A fitted model's guesses for real and hypothetical materials (not first-principles results).

[ML-r2SCAN and r2SCAN+rVV10] rhombohedral Er3ScSe2S6 (space group R-3): static dielectric constant = 15.0
[ML-DFT (r2SCAN)] orthorhombic SnPdPt2 (space group Pmmn): Drude plasma energy ħΩ_p = 5.10 eV
[ML-r2SCAN+rVV10 with HSE06 band edges] tetragonal RbN3(101)/cubic RbI(110) stack: band offset VBM(RbN3) − VBM(RbI) = -0.02 eV
[ML-DFT (r2SCAN)] hexagonal BaLi2YSnSb (space group P63/mmc): direction-averaged coefficient of linear thermal expansion (CLTE) at 300 K = 16.6 ppm/°C
[ML-DFT (r2SCAN)] orthorhombic V4SeN (space group Imma): ΔHf = -0.71 eV/atom
[ML-r2SCAN+U] rhombohedral Mn2InGaO6 (space group R3): estimated band-gap energy = 0.63 eV
[ML-r2SCAN with HSE06's shift] Ta–Sc–Nb–O glass (20.7 at.% Ta, 4.8 at.% Sc, 4.5 at.% Nb and 70.1 at.% O) (remark: a learned potential made the glass; this method failed a lab check): estimated Eg (Tauc) = 4.52 eV
[an ML model of a learned potential] amorphous Si36Ti34La30 oxide: mass density (ρ) = 4.30 g/cc
[ML-DFT (r2SCAN)] In2TiWB4O6N4 (space group P312), (2-1-12) surface: valence band maximum below the vacuum level = 5.16 eV
[ML-DFT (r2SCAN)] cubic Ti4Pd2N (space group Fd-3m): Drude plasma energy ħΩ_p = 1.82 eV
[ML-DFT (r2SCAN)] tetragonal Y3HfSc6V6Zn2 (space group P4/nmm): Drude plasma energy ħΩ_p = 1.81 eV
[ML-r2SCAN+U+rVV10] NbBr2 (space group P-3m1), at 300 K: κL (isotopically pure) = 7.8 W m-1 K-1
[ML-r2SCAN+rVV10] Pd8GaSe2 (space group P-1), (11-1) surface: E_surf = 1.25 J/m2
[ML-DFT (r2SCAN)] Ag, dilute Fe solute: solution enthalpy referenced to the pure solute element = 1.23 eV
[ML-DFT (r2SCAN)] (31-2) monoclinic La4ZnIn surface (space group C2/m): E_surf = 0.77 J/m2
[ML-DFT (r2SCAN)] rhombohedral Y7ZrNb2N10 (space group R-3m): ΔHf = -1.81 eV/atom